Estimates, from a fitted model

# ML-estimated band gap [eV]; ML-estimated Debye characteristic temperature [K]; ML-estimated fusion temperature [K]; ML-estimated highest phonon frequency [cm⁻¹]
Ba₄Cu₃Hf₃O₁₈V₂ = 2.04 359 1867 861
Cs₃ScS₃ (cesium scandium sulfide) = 3.32 156 1188 351
Sr₃Si₀.₄₅Ge₀.₅₅Sb₂Se₈ = 1.24 195 1114 388
Mg₀.₂₁Ga₀.₇₉N (magnesium gallium nitride) = 3.50 628 2176 729
SrAg₂Sn₀.₉Ge₀.₁S₄ = 1.63 199 1175 367
Zn₀.₆₂Mg₀.₃₈WO₄ (zinc magnesium tungsten oxide) = 3.94 395 1471 914
In2Hg0.99Mn0.01S4 = 1.77 208 1221 331
K₂.₄As₀.₂₉S₀.₇₁ = 1.38 222 1036 195
SrGeSiTe5 = 0.81 166 984 380
EuV2FeO8 = 2.28 401 1543 932
Ag₅Ga₃S₆Se₄Y₂ = 2.02 218 1208 366
YMn₀.₈Zn₀.₂O₃ (yttrium manganese zinc oxide) = 1.68 494 1962 677
Ag₄As₂I₃ (Pa-3, cubic) = 1.56 126 720 214
BaErSi4N7 = 4.81 639 2312 1052
CuAlF4 (P-42c) = 4.59 398 912 683
Cu₆GeReS₈ = 1.17 293 1189 419
KLuO₂ (potassium lutetium oxide) = 5.97 391 2229 495
Cu2GeSe2.7S0.3 = 0.99 254 956 337
Al₅P₃Se₂Te = 2.10 317 1689 476
I₄InKO₁₂ = 4.17 217 798 802
Al₄CdP₄Se = 2.30 392 1954 462
GaAs0.83P0.17 (P63mc) = 1.63 351 1396 356
Tb₂Na₃DyTe₆ (terbium sodium dysprosium telluride) = 1.99 191 1535 166
BaCa₂V₂O₈ (barium calcium vanadium oxide) = 3.57 403 1862 910
Si₀.₁₅Ge₀.₈₅As₂ = 1.07 256 877 400
SrMnSO = 2.37 293 1698 558
Al₀.₅₆In₀.₄₄P (aluminum indium phosphide) = 2.32 392 1617 436
Li3Pr4NbO10 = 4.11 426 1805 715
Na3Pr(VO4)2 (P21/m) = 3.48 381 1376 914
Sm₁.₉Nd₀.₁CaO₄ (samarium neodymium calcium oxide) = 5.14 401 2318 604
Tl₂I₅ (thallium iodide) = 1.64 89.0 477 151
Co₂HgKSe₅Y = 1.03 183 1250 258